Surrogate-model predictions

With estimated r2SCAN+rVV10, we obtain for Cu(001) on La2O3(0001) (A-type sesquioxide structure) (remark: this method failed a lab check: a work of adhesion's change between two substrates) a work of separation of 0.98 J/m². Calculations on Fm-3m ScB12(111) on top of Fm-3m NaI(110) with estimated r2SCAN+rVV10 (remark: this method failed a lab check: work of separation) yield a work of separation of 0.43 J/m². With estimated r2SCAN+rVV10, we obtain for Fddd TiGe2(010) on top of Fm-3m ThN(100) a work of separation of 1.74 J/m². Calculations on Ni(111) bonded to LaScO3(100) (orthorhombic perovskite structure) with estimated r2SCAN+rVV10 (remark: this method failed a lab check: a work of adhesion's change between two substrates) yield a work of separation of 1.57 J/m². Calculations on R-3m Y2C(0001) on top of P63/mmc Dy(10-11) with estimated r2SCAN+rVV10 yield a work of separation of 1.8 J/m². With estimated r2SCAN+rVV10, we obtain for P63/mmc Re(10-11) on top of F-43m AlAs(110) (remark: this method failed a lab check: work of separation) a work of separation of 2.97 J/m². With estimated r2SCAN+rVV10, we obtain for P6222 NbGe2(0001) on top of P42/mnm CoGa3(111) a work of separation of 2.43 J/m². Calculations on Fm-3m ThP(100) on top of I4/m Ta4N5(100) with estimated r2SCAN+rVV10 yield a work of separation of 1.95 J/m².